Machine-learning estimates, not calculations

According to surrogate r2SCAN+rVV10, the orthorhombic IrSi(011)/hexagonal Hf(10-11) interface has a work of separation of 4.5 J/m².
At the surrogate r2SCAN+rVV10 level, the tetragonal WB(001)/tetragonal CuGaSe2(110) interface (remark: this method failed a lab check: work of separation) shows a work of separation of 1.4 J/m².
At the surrogate r2SCAN+rVV10 level, the spinel ZnAl2S4(100)/orthorhombic antiperovskite Sr3SiO(010) interface shows a work of separation of 2.2 J/m².
At the surrogate r2SCAN+rVV10 level, the hexagonal ZrB2(10-11)/CsCl-type TbZn(111) interface shows a work of separation of 3 J/m².
At the surrogate r2SCAN+rVV10 level, the orthorhombic BaMgF4(010)/orthorhombic FeSe2(101) interface shows a work of separation of 0.3 J/m².
According to surrogate r2SCAN+rVV10, the WC-type MoP(10-10)/WC-type ZrTe(11-20) interface has a work of separation of 2 J/m².
According to surrogate r2SCAN+rVV10, the tetragonal FePt(101)/trigonal Pr2O2Se(0001) interface (remark: this method failed a lab check: work of separation) has a work of separation of 1.5 J/m².
According to surrogate r2SCAN+rVV10, the trigonal CaCd2Sb2(0001)/chalcopyrite CaGeN2(110) interface has a work of separation of 0.9 J/m².
At the surrogate r2SCAN+rVV10 level, the perovskite CaSnO3(001)/palmierite-type Ba3V2O8(01-12) interface shows a work of separation of 1.2 J/m².
According to surrogate r2SCAN+rVV10, the β-WP2(010)/α-SeO2(100) interface (remark: this method failed a lab check: work of separation) has a work of separation of 0.6 J/m².
At the surrogate r2SCAN+rVV10 level, the 4H-CdBr2(0001)/cubic Ag2O(100) interface shows a work of separation of 0.5 J/m².
At the surrogate r2SCAN+rVV10 level, Pm-3m AuZn(110) on I4/mmm Bi2O2Se(101) (remark: this method failed a lab check: work of separation) shows a work of separation of 0.8 J/m².
At the surrogate r2SCAN+rVV10 level, the hcp Tl(10-11)/tetragonal CuMnAs(100) interface shows a work of separation of 1.2 J/m².
At the surrogate r2SCAN+rVV10 level, CuAu(101) on HfSi(111) (FeB structure) (remark: this method has passed no lab check, and failed one on pairs that react) shows a work of separation of 2.6 J/m².
At the surrogate r2SCAN+rVV10 level, the hexagonal Zn(0001)/orthorhombic PbO(100) interface (remark: this method failed a lab check: work of separation) shows a work of separation of 0.4 J/m².
According to surrogate r2SCAN+rVV10, the tetragonal Cu2ZnGeSe4(101)/cubic Si(111) interface has a work of separation of 1.8 J/m².